Sr2CaIn4Ge3 (space group P-4m2) by ML-r2SCAN => plasma frequency 3.83 eV
Sr2La3Si7 (space group P-62m) by ML-r2SCAN => plasma frequency 2.32 eV
La7Ni2Ag (space group P4/mbm) by ML-r2SCAN => plasma frequency 2.14 eV
Sn2ZrNi2Pd2As4 (space group Pm) by ML-r2SCAN => plasma frequency 3.03 eV
Sr3Mn4Zn3Pd7 (space group C2/m) by ML-r2SCAN => plasma frequency 2.72 eV
Ti8Al3Hg4B8 (space group Cm) by ML-r2SCAN => plasma frequency 3.00 eV
YVZn8Pd (space group Pmmm) by ML-r2SCAN => plasma frequency 2.89 eV
SrAg2Zn3 (space group Cmcm) by ML-r2SCAN => plasma frequency 4.50 eV
Y3AlZn2Pt (space group C2/m) by ML-r2SCAN => plasma frequency 2.83 eV
Mg3MnRh4 (space group Pmmm) by ML-r2SCAN => plasma frequency 4.58 eV
MnCuZn2 (space group P4/mmm) by ML-r2SCAN => plasma frequency 6.22 eV
BaSbO3 (space group Pm-3m) by ML-r²SCAN, from the Fermi surface => mean plasma frequency 4.31 eV